Learned estimates of DFT results for materials that may not exist (not calculations)

Formula  Theory  Shortest distance across [Å]
orthorhombic platinum tetrafluoride (100)/tetragonal AgLaOS(102) stack  ML-r²SCAN+rVV10  2.15